Neural-network predictions for real and hypothetical materials (not first-principles results)

YLuV2S8 (space group I41/a, No. 88), vanadium self-interstitial by ML-r2SCAN with HSE06 band edges (remark: further charges may be stable) => charge-state transition level (+1/0) referenced to the VBM 1.26 eV
orthorhombic dicalcium germanide, hydrogen interstitial defect (H_i) by ML-DFT-HSE06 (remark: further charges may be stable) => charge-state transition level (+1/0) referenced to the VBM 0.25 eV
barium tetragermanate-type BaSi4O9 (space group P321, No. 150), antimony substituting for silicon (SbSi) by ML-DFT-HSE06 (remark: further charges may be stable) => charge-state transition level (+1/0) referenced to the VBM 4.14 eV
BaMgAsF (space group P4/nmm, No. 129), arsenic on the fluorine site (AsF) by ML-DFT-HSE06 (remark: further charges may be stable) => charge-state transition level (+1/0) referenced to the VBM 0.87 eV
Cu2Ga2Se3S (space group C2, No. 5), hydrogen interstitial defect (H_i) by ML-DFT-HSE06 (remark: further charges may be stable) => charge-state transition level (+1/0) referenced to the VBM 1.02 eV
Mg2SiSe4 (space group Pnma, No. 62), aluminum substituting for magnesium (AlMg) by ML-DFT-HSE06 (remark: further charges may be stable) => charge-state transition level (+1/0) referenced to the VBM 2.53 eV
Ba2In5P5 (space group Pnma, No. 62), nickel substituting for phosphorus (NiP) by ML-r2SCAN+rVV10 with HSE06 band edges (remark: further charges may be stable) => charge-state transition level (+1/0) referenced to the VBM 0.04 eV
MgGeO3 (space group R3c), Cr on Mg's site by ML-r2SCAN with HSE06 band edges (remark: further charges may be stable) => charge-state transition level (+1/0) referenced to the VBM 4.08 eV
Mg2SbN3 (space group Cmc21, No. 36), lithium substituting for magnesium (LiMg) by ML-DFT-HSE06 (remark: further charges may be stable) => charge-state transition level (+1/0) referenced to the VBM 0.38 eV
V2Pd3Se8 (space group Pbam), Sb on Se's site by ML-r2SCAN with HSE06 band edges (remark: further charges may be stable) => charge-state transition level (+1/0) referenced to the VBM 0.27 eV
AlSiP (space group P3m1, No. 156), selenium substituting for phosphorus (SeP) by ML-DFT-HSE06 (remark: further charges may be stable) => charge-state transition level (+1/0) referenced to the VBM 1.63 eV
Sr2Sn2O7 (space group Imma, No. 74), tin on the strontium site (SnSr) by ML-r2SCAN with HSE06 band edges (remark: further charges may be stable) => charge-state transition level (+1/0) referenced to the VBM 1.74 eV
Ga2AsP (space group P-4m2, No. 115), selenium substituting for phosphorus (SeP) by ML-DD-RSH-CAM (remark: further charges may be stable) => charge-state transition level (+1/0) referenced to the VBM 1.91 eV
Al2CS (space group P-4m2, No. 115), silicon substituting for carbon (SiC) by ML-DFT-HSE06 (remark: further charges may be stable) => charge-state transition level (+1/0) referenced to the VBM 0.55 eV
HgZnO2 (space group R-3m, No. 166), nickel substituting for zinc (NiZn) by ML-r2SCAN with HSE06 band edges (remark: further charges may be stable) => charge-state transition level (+1/0) referenced to the VBM 0.79 eV
MgCd3Te4 (space group I-42m, No. 121), tellurium on the cadmium site (TeCd) by ML-r2SCAN+rVV10 with HSE06 band edges (remark: further charges may be stable) => charge-state transition level (+1/0) referenced to the VBM 0.56 eV